Surrogate-model predictions

P-3m1 Ta2C(0001)/P4/nmm BiOI(001) junction
functional: estimated r²SCAN+rVV10
remark: this method failed a lab check: work of separation
separation work: 0.8 J/m²

I4/m Ta4N5(001)/I4/m Nb5Se4(100) junction
functional: estimated r²SCAN+rVV10
separation work: 0.8 J/m²

C2/c Cu6Sn5(001) on Cmcm Pd3S(001)
functional: estimated r²SCAN+rVV10
separation work: 2.6 J/m²

P-3m1 Ti2O(01-11)/Pm-3m TiRu(100) junction
functional: estimated r²SCAN+rVV10
separation work: 4.3 J/m²

R-3 Pd20Te7(11-20) on P4/nmm PaAs2(001)
functional: estimated r²SCAN+rVV10
separation work: 1.7 J/m²

I4/mcm Co2B(211)/Pm-3m TaIr3(110) junction
functional: estimated r²SCAN+rVV10
separation work: 4.8 J/m²

P6_3/mmc AlTi4N3(0001)/Cmcm Pd3Te2(110) junction
functional: estimated r²SCAN+rVV10
separation work: 4 J/m²

Im-3m Li(100) on Pm-3m Ba3SnO(100)
functional: estimated r²SCAN+rVV10
separation work: 1.1 J/m²

P4_2/nmc Nb4O5(100)/Pm-3m YZn(100) junction
functional: estimated r²SCAN+rVV10
separation work: 3.4 J/m²

Pnma Bi2S3(100)/Cmc2_1 Sr2Nb2O7(010) junction
functional: estimated r²SCAN+rVV10
separation work: 0.4 J/m²

Cu3Au(111) on Mo2C(110)
functional: estimated r²SCAN+rVV10
remark: this method has passed no lab check, and failed one on pairs that react
ideal work of separation (W_sep): 3.3 J/m²

I4_1md NbAs(103)/Fm-3m PrH2(111) junction
functional: estimated r²SCAN+rVV10
separation work: 1.8 J/m²

P-4m2 Si3Ge(112) [diamond structure (110)] on Cmcm InBr(110)
functional: estimated r²SCAN+rVV10
separation work: 1.1 J/m²

V(110) on anatase-type TiO2(001)
functional: estimated r²SCAN+rVV10
remark: this method failed a lab check: a work of adhesion's change between two substrates
ideal work of separation (W_sep): 3 J/m²

I4/mmm In(101)/Cmcm YGe(001) junction
functional: estimated r²SCAN+rVV10
separation work: 1.4 J/m²

P4_2/ncm AuBr(001)/P-3m1 BaMg2Sb2(0001) junction
functional: estimated r²SCAN+rVV10
separation work: 0.3 J/m²